# Surrogate-model predictions for materials that may not exist

## AsNa$_{2}$O$_{6}$Sb [R3]
ML-GW (G₀W₀@r2SCAN) results
estimated E$_{g}$ (with SOC): 5.85 eV

## Cu4Ni4C [I4/mmm]
ML-r²SCAN results
magnetic moment per atom: 0.000 μB/atom

## IS$_{2}$SbSr [P2$_{1}$/m]
ML-r2SCAN+rVV10 results
mean atomic volume: 30.5 Å³/atom

## S$_{4}$Sc$_{4}$Te$_{3}$ [C2/m]
ML-r2SCAN+rVV10 and r2SCAN results
strongest infrared line wavenumber: 266 cm^-1